The following values are all machine-learning estimates of the named functional's results, rather than calculations or measurements. Some random noise has been added.

Modelling the (Oᵢ + H_O) complex in cuprite Cu₂O with ML-HSE06, one finds that the binding energy E_b (neutral pair from neutral constituents, > 0 is attractive) is 1.2 eV.
Property: binding energy Eb for neutral pair from neutral constituents (positive means attraction); system: an Ag_Si-As_O pair in orthorhombic Si2N2O (Cmc2_1); ML-HSE06 value: 3.1 eV.
Within the ML-HSE06 approximation, the complex binding energy (neutral pair from neutral constituents, isolated defects minus complex) for the Ni_i–Ag_Ti complex in anatase (titanium dioxide) takes the value 4.1 eV.
With ML-HSE06, the binding energy (positive if they attract) (between neutral defects) for a pair made of an antimony-for-oxygen substitution and a palladium interstitial defect in zircon-type ZrSiO4 is 4.8 eV.
The ML-HSE06 value of the complex binding energy for neutral pair from neutral constituents (positive if bound) for the H-Cu pair (H$_{As}$–Cu$_{i}$) in cubic GaAs is 2.1 eV.
The binding energy (neutral pair from neutral constituents, energy cost of separating the pair) obtained with ML-HSE06 for the Si-Li pair (Si_Sb–Li_Ga) in zinc-blende gallium antimonide (No. 216) is -0.2 eV.
This section concerns a vacancy on the lanthanum sublattice adjacent to lanthanum-site tin (VLa–SnLa) in hexagonal La<sub>2</sub>O<sub>3</sub> (P-3m1, No. 164), whose binding energy (positive if they attract) (between neutral defects) in ML-HSE06 is 3.61 eV.
Note that the ML-HSE06 neutral complex binding energy for F substituting for S in the first coordination shell of a single W adatom in single-layer MoS2 is 1.9 eV.
ML-HSE06 puts the pairing energy for neutral defects (positive if bound) for Al on N's site next to interstitial Cl in Si2N2O (Cmc21) at about 2.87 eV.
For Bi on Zr's site next to interstitial Pt in HfZrO4 (Pc, an ordered alloy), the ML-HSE06 complex binding energy (energy cost of separating the pair) for neutral defects is 1.9 eV.
The predicted binding energy Eb (> 0 is attractive) for neutral pair from neutral constituents for substitutional Te on the S site paired with substitutional Ga on the Mo site in 2H-molybdenum disulfide (P63/mmc), using ML-HSE06, is 0.2 eV.
The defect-pair binding energy (all species neutral, positive for attraction) for a single Cr adatom paired with the Li-on-Mo substitution at nearest-neighbour distance in single-layer MoSe2, according to ML-HSE06, is 2.7 eV.
The binding energy of the complex for neutral defects (> 0 is attractive) obtained with ML-HSE06 for a defect pair of a Si vacancy and a Ni interstitial defect in hafnon (HfSiO4) is 9.31 eV.
ML-HSE06 | the (V(Ge)–Co(Ge)) defect complex in rutile germania (P42/mnm) | association energy for neutral defects (> 0 is attractive) | 0.6 eV
ML-HSE06 predicts the E<sub>b</sub> (> 0 is attractive) for neutral pair from neutral constituents for the Sn-N pair (Sn<sub>Al</sub>–N<sub>O</sub>) in theta-aluminum oxide to be about 4.4 eV.
If you need the complex binding energy (neutral pair from neutral constituents, > 0 is attractive) for the carbon-vacancy pair (Cᵢ–V(W)) in 2H-tungsten disulfide (P6₃/mmc), ML-HSE06 gives 2.1 eV.
ML-HSE06 puts the binding energy (positive if they attract) (between neutral defects) for S on O's site next to interstitial Na in wurtzite ZnO (P63mc) at about 0.0 eV.
Question: For a nearest-neighbor Va_Sb–Cu_Ga pair in zinc-blende GaSb, what is the pairing energy for neutral defects (> 0 is attractive) in ML-HSE06? Answer: 0.4 eV.
